Estimated by a model fitted to DFT

According to ML-HSE06, the first-neighbour pair formed by a single S atom replacing O and Be at an interstitial site in α-Al2O3 has a complex binding energy for total charge +4 of -0.97 eV.